Estimated by a model fitted to DFT

A single Na atom replacing Sn with the Mo_Sn substitutional defect as its nearest neighbour in litharge-type SnO was studied in ML-HSE06, where its defect-pair binding energy for Mo_Sn(+1) + Na_Sn(-1) → Mo_Sn–Na_Sn(0) equals 0.33 eV.
Within estimated HSE06, Li on B's site next to S on N's site in h-BN (P63/mmc) is found to have a binding energy (positive if they attract) (Li_B(0) + S_N(+1) → Li_B–S_N(+1)) of 2.24 eV.
Within ML-predicted HSE06, a vacancy of Ga next to a vacancy of Ga in β-Ga2O3 is found to have a binding energy, neutral complex from neutral partners of 1.65 eV.
Nb on Mo's site next to Ta on Mo's site in bulk 2H-MoS2 was studied in ML-estimated HSE06, where its binding energy for all-neutral constituents equals -0.22 eV.
Within ML-predicted HSE06, In occupying one Al site and the Mg_Al substitutional defect side by side in wurtzite AlN is found to have a reaction energy gain for In_Al(0) + Mg_Al(-1) → In_Al–Mg_Al(-1) of -0.05 eV.
Within ML-predicted HSE06, the nearest-neighbour pair of Te occupying one O site and an extra Co atom between lattice sites in rock-salt MgO is found to have a binding energy, neutral complex from neutral partners of 0.5 eV.
Within ML-estimated HSE06, a single Ge vacancy next to the Zn_Ge substitutional defect in diamond-cubic Ge is found to have a pair binding energy for a Fermi level at the valence band's top of 1.34 eV.
As substituting for Hf and a single Y atom replacing Hf on neighbouring sites in monoclinic HfO2 was studied in ML-predicted HSE06, where its binding energy in the neutral charge state equals 3.54 eV.
The Ge_Si substitutional defect in the first coordination shell of substitutional Be on the C site in 4H-SiC (P63mc) was studied in ML-predicted HSE06, where its binding energy associated with Be_C(-1) + Ge_Si(0) → Be_C–Ge_Si(-1) equals 0.31 eV.
Within ML-predicted HSE06, N in place of one As atom paired with N at an As site in CuAu-I ordered InGaAs2 (P-4m2) (an ordered alloy) is found to have a pair binding energy for a Fermi level at the conduction band's bottom of -0.19 eV.
One Cu atom in place of a host Zn atom and an interstitial Cu atom on neighbouring sites in wurtzite ZnO (P63mc) was studied in ML-HSE06, where its binding energy at E_F = the conduction band's bottom equals 1.12 eV.
Within ML-HSE06, the Mg_Ti-Sn_Ti pair in tetragonal SrTiO3 (I4/mcm) is found to have a binding energy evaluated at the conduction band's bottom of -0.11 eV.
S at a N site next to a Ta_Ga substitution in α-GaN was studied in ML-estimated HSE06, where its binding energy evaluated at the conduction band's bottom equals 0.35 eV.
Zn replacing a Sn atom beside Hf replacing a Sn atom in rutile SnO2 (P42/mnm) was studied in ML-predicted HSE06, where its binding energy of the pair in charge state -1 equals 0.51 eV.
The Zr monovacancy and Mg occupying one Hf site on neighbouring sites in Hf0.5Zr0.5O2 in hafnia's polar orthorhombic form, with Hf and Zr in alternate (001) planes was studied in surrogate HSE06, where its E_B (neutral) equals 1.54 eV.
The Hf_Ga-F_i complex in zinc-blende GaAs was studied in ML-HSE06, where its energy lowering upon pairing, Hf_Ga(+1) + F_i(-1) → Hf_Ga–F_i(0) equals 0.68 eV.